Estimates, from a fitted model

Columns: ML-estimated band gap [eV]; ML-estimated bulk modulus K [GPa]; ML-estimated shear modulus [gigapascals]; ML-estimated formation enthalpy per atom [eV/atom]; ML-estimated Debye temperature Θ_D [K]
MnCr₂B₄PbS₁₁: 1.51 53 26.6 -0.69 317
ZnRb₂Ge₂S₆: 3.06 22 12.6 -0.95 213
CdLi₂Ge₃Se₇: 2.13 31 16.2 -0.64 206
La(CuS)3: 1.64 74 32.6 -1.07 294
Cu₆H₁₅C₆S₅O: 2.72 18 11.1 -0.10 281
rubidium gallium cobalt sulfide (RbGaCo₃S₅): 1.35 36 19.1 -0.79 244
RhOF: 1.84 150 58 -1.30 395
Bi₂Li₂Al₂S₃Br₈: 2.20 21 10.0 -1.13 168
Cd₂Si₂AsP₃: 2.07 80 38.7 -0.26 332
NbTl3Se4: 1.73 24 8.1 -0.58 118
thallium copper tungsten sulfide (Tl₀.₀₄Cu₁.₉₆WS₄): 2.08 24 16.4 -0.50 216
Hg0.98Cu0.02S: 1.59 35 13.6 -0.25 143
manganese niobium oxide (Mn₃Nb₂O₈): 2.70 150 57 -2.54 462
rubidium magnesium vanadium oxide (RbMgVO₄) (#63): 3.54 49 26.5 -2.66 373
Gd2TaHO6: 4.87 140 68 -3.24 395
MnB2O4 (P-421c): 5.57 190 88 -2.60 760
rubidium cesium europium bromide (Rb₀.₅Cs₀.₅EuBr₃): 2.91 17 8.1 -2.25 134
aluminum indium phosphide (Al₃InP₄): 2.40 80 43.4 -0.65 438
CoBi2Mo2O9: 1.92 65 33.5 -1.69 299
dysprosium indium sulfide (Dy₃InS₆): 2.07 79 33.0 -1.93 274
thallium praseodymium lanthanum telluride (TlPr₀.₁₃La₀.₈₇Te₂): 1.15 29 17.1 -1.22 150
BaP2Se4: 2.20 22 12.1 -0.79 176
KMnOs₂O₈: 0.81 60 29.5 -1.43 270
lithium holmium platinum oxide (LiHoPtO₄): 2.34 130 53 -2.23 350